Surrogate-model predictions

At the estimated r2SCAN+rVV10 level, P63/mmc Co(0001) on I4/mmm TiGa3(101) shows a work of separation of 3.51 J/m².
According to estimated r2SCAN+rVV10, VC(110) covered by Cu(001) (remark: this method has passed no lab check, and failed one on pairs that react) has a work of separation of 3.77 J/m².
At the estimated r2SCAN+rVV10 level, a B2 YbIn(100)/tetragonal La2O2Te(102) junction (remark: this method failed a lab check: work of separation) shows a work of separation of 1.04 J/m².
According to estimated r2SCAN+rVV10, a B35 CoSn(10-10)/D0a Cu3Al(021) junction has a work of separation of 3.27 J/m².
According to estimated r2SCAN+rVV10, R-3m Ti5Al2C3(0001) on R-3m TlBiTe2(0001) (remark: this method failed a lab check: work of separation) has a work of separation of 2.3 J/m².
According to estimated r2SCAN+rVV10, a tetragonal Zr5Te4(100)/hexagonal Ru(10-11) junction has a work of separation of 2.67 J/m².
According to estimated r2SCAN+rVV10, P63/mmc Dy(0001) on Pm-3m Na3OCl(110) (remark: this method failed a lab check: work of separation) has a work of separation of 1.22 J/m².
At the estimated r2SCAN+rVV10 level, Ibam Ba2ZnAs2(010) on P3121 GaPO4(10-12) shows a work of separation of 1.28 J/m².
At the estimated r2SCAN+rVV10 level, I41/amd WB(001) on P63/mmc AlTi4N3(0001) shows a work of separation of 5.67 J/m².
According to estimated r2SCAN+rVV10, P4/nmm Ta2Se(001) on Pm-3m Na3OCl(100) (remark: this method failed a lab check: work of separation) has a work of separation of 0.45 J/m².
According to estimated r2SCAN+rVV10, Pnma SrNbO3(100) on P4/mmm CoPt(100) has a work of separation of 2.92 J/m².
At the estimated r2SCAN+rVV10 level, a cubic LaZn(110)/cubic Xe(110) junction (remark: this method failed a lab check: work of separation) shows a work of separation of 0.16 J/m².
At the estimated r2SCAN+rVV10 level, WSi2(001) covered by Li(110) (remark: this method has passed no lab check, and failed one on pairs that react) shows a work of separation of 2.39 J/m².
According to estimated r2SCAN+rVV10, I4/mmm Pt2Si(112) on Pnma Cr3C2(001) has a work of separation of 3.84 J/m².
At the estimated r2SCAN+rVV10 level, I41md NbP(001) on P63/mmc Hf(10-11) shows a work of separation of 4.32 J/m².
At the estimated r2SCAN+rVV10 level, a cubic ZnS(110)/rhombohedral perovskite PrAlO3(11-20) junction shows a work of separation of 1.21 J/m².
According to estimated r2SCAN+rVV10, an InSe(0001) (P63/mmc)/antifluorite Be2C(111) junction has a work of separation of 0.31 J/m².
At the estimated r2SCAN+rVV10 level, a palmierite-type Sr3V2O8(0001)/hexagonal MoSe2(0001) junction shows a work of separation of 0.4 J/m².
According to estimated r2SCAN+rVV10, a L12 ScRh3(110)/α-CaF2(110) junction (remark: this method failed a lab check: work of separation) has a work of separation of 1.27 J/m².
According to estimated r2SCAN+rVV10, a hexagonal MoTe2(0001)/cubic PbSe(100) junction has a work of separation of 0.38 J/m².
At the estimated r2SCAN+rVV10 level, Pb(111) on ZrO2(001) (tetragonal zirconia structure) (remark: this method failed a lab check: a work of adhesion's change between two substrates) shows a work of separation of 0.44 J/m².
According to estimated r2SCAN+rVV10, Fm-3m RbCl(100) on Cmcm InBr(010) has a work of separation of 0.27 J/m².
At the estimated r2SCAN+rVV10 level, Pnma Cr3C2(001) on Cmcm AgCuS(110) (remark: this method failed a lab check: work of separation) shows a work of separation of 2.29 J/m².
At the estimated r2SCAN+rVV10 level, a fcc Cu(111)/yellow TlI(010) junction (remark: this method failed a lab check: work of separation) shows a work of separation of 0.79 J/m².